Learned estimates of DFT results for possibly hypothetical materials (not calculations).

[ML-r2SCAN+rVV10] amorphous Si0.56W0.35Ta0.09O1.099N0.864 (remark: a learned potential made the glass): E = 119 GPa